Rough figures, taken from calculations and perturbed at random

approximate HSE06 predicts that a H interstitial beside Mn at a Ga site in wurtzite GaN has a pair binding energy (Mn_Ga(-1) + H_i(+1) → Mn_Ga–H_i(0)) of 1.5 eV. approximate HSE06 predicts that the B_Si-V_O pair in zircon-type HfSiO4 (remark: B_Si–v_O(-4) has rearranged away from the named sites; some electrons of B_Si–v_O(-4) may be the host's own; B_Si–v_O(-4) may not be converged; B_Si–v_O(-5) has rearranged away from the named sites; some electrons of B_Si–v_O(-5) may be the host's own; B_Si–v_O(-5) may not be converged) has a ε(-4/-5) referenced to the valence band edge of 6.99 eV. approximate HSE06 gives the Ca_Y-H_i pair in bixbyite Y2O3 a binding energy with pair and constituents neutral of 4.94 eV. approximate HSE06 gives the 1NN complex of one Hf atom in place of a host Zr atom with Ca at a site normally held by Zr in monoclinic ZrO2 (remark: the host may rearrange around Ca_Zr–Hf_Zr(0)) a (0/-2) level measured from the valence band maximum of 1.1 eV. approximate HSE06 gives the 1NN complex of Mg substituting for Si with interstitial K in α-quartz SiO2 (remark: the host may rearrange around Mg_Si–K_i(-3); Mg_Si–K_i(-3) may not be converged; at or just beyond a band edge in HSE06) a -1/-3 thermodynamic level (from VBM) of 7.46 eV. approximate HSE06 predicts that one C atom in place of a host B atom in the first coordination shell of the H interstitial in BN in F-43m has a transition level below conduction band (+2/+1) of 3.52 eV. approximate HSE06 predicts that B on the Al site beside a B atom occupying an Al site in wurtzite AlN has a transition level above valence band (+1/0) of 1.71 eV. approximate HSE06 predicts that the nearest-neighbour pair of the N-on-C substitution and B substituting for C in 4H-SiC has an energy lowering upon pairing, B_C(0) + N_C(+1) → B_C–N_C(+1) of 0.34 eV.